Neither calculated nor measured, every value below is a machine-learned model's estimate of what the named method would find. Some random noise has been added.

ML-r2SCAN segregation energy (best interface site versus semiconductor bulk, negative values favour pile-up) for an interface between a-Sc0.9Si0.1O1.55 and Ge (001) containing an extra Sc atom between lattice sites (remark: an idealized interface; a learned potential made the glass): -5.9 eV.
Note that the ML-HSE06 binding energy (positive if they attract) (between neutral defects) for Ta on a lattice site complexed with a lattice vacancy in Si is 3.38 eV.
The relaxed work of separation for an overlayer of Au (001) on LiTaO3 (10-10) with a sheet density of 6.4e14 C atoms per cm² at the buried interface (remark: not checked against measurements), according to ML-r2SCAN, is 0.1 J m-2.
System: a vacancy decorated with one Mg on adjacent substitutional sites in elemental silicon (Si) with one Cl atom in an interstitial position attached; functional: ML-HSE06; interstitial trapping energy (energy before capture minus energy after, neutral charge states throughout): about 3.2 eV.
Our ML-r2SCAN estimate of the segregation energy (energy change on moving the dopant from inside the semiconductor to its most stable interface site) for one Zn atom in place of a host Ge atom at the plane of contact between TiSi2 (C54) and Ge (001) (remark: an idealized interface) is -0.7 eV.
For the segregation energy of an extra Hf atom between lattice sites at the interface of SiGe (001) with an overlayer of YCu2 (relaxed from COD 2310298) (remark: an idealized interface), ML-r2SCAN yields about -2.9 eV.
Within the ML-HSE06 approximation, the pairing energy for neutral defects (positive if bound) for H on Ge's site next to interstitial Ta in zinc-blende SiGe (F-43m, an ordered alloy) takes the value about 2.46 eV.
The predicted bulk-to-interface transfer energy (dopant energy at the best interface site minus that in the semiconductor) for the Ga_Si substitutional defect sitting between the Ti5Sn3 film and the Si (111) surface (remark: an idealized interface), using ML-r2SCAN, is -0.8 eV.
The ML-HSE06 value of the E_b for neutral pair from neutral constituents (energy cost of separating the pair) for the (Mg_Ge–Pt_i) defect complex in zinc-blende SiGe (ordered mixed crystal) is 3.37 eV.
